## AlCaNaSi₂O₇ in Cmm2
ML-hybrid DFT (HSE06) results
estimated bandgap: 6.4 eV